Predictions of a model fitted to DFT (not simulated directly).

Pb5Bi4Ge2Te13 (P1) by ML-r2SCAN+rVV10 -> shear modulus 18.0 GPa
HfTiZnCrOs6Pd2 (P3m1) by ML-r2SCAN meta-GGA -> shear modulus 115 GPa
LaFeBi (I41md) by ML-r2SCAN meta-GGA -> shear modulus 27.8 GPa
Ni4Cu5 (P-3m1) by ML-r2SCAN+rVV10 -> shear modulus 79 GPa
Ti5Pt2 (C2/m) by ML-r2SCAN meta-GGA -> shear modulus 64 GPa
Ti5Rh6Ge (Immm) by ML-r2SCAN meta-GGA -> shear modulus 76 GPa
ZrTaBiN (Pm) by ML-r2SCAN meta-GGA -> shear modulus 37.6 GPa
Ag4Au8Ga (Pmm2) by ML-r2SCAN meta-GGA -> shear modulus 22.7 GPa
Sr2PtP2 (C2/m) by ML-r2SCAN meta-GGA -> shear modulus 38.2 GPa
Ca8Ga15AlO32 (Pm) by ML-r2SCAN meta-GGA -> shear modulus 76 GPa
Ba2MgRh3Sn4 (P-4m2) by ML-r2SCAN meta-GGA -> shear modulus 21.6 GPa
Ge5Te3 (R-3m) by ML-r2SCAN+rVV10 -> shear modulus 28.8 GPa
YScFe10As6P6O48 (C2) by ML-r2SCAN+U -> shear modulus 56 GPa
RbNbO2F2 (Pc) by ML-r2SCAN meta-GGA -> shear modulus 26.3 GPa
NaCdVO4 (P212121) by ML-r2SCAN meta-GGA -> shear modulus 29.1 GPa
Zr9Sc6Mn2Co12 (C2/m) by ML-r2SCAN meta-GGA -> shear modulus 55 GPa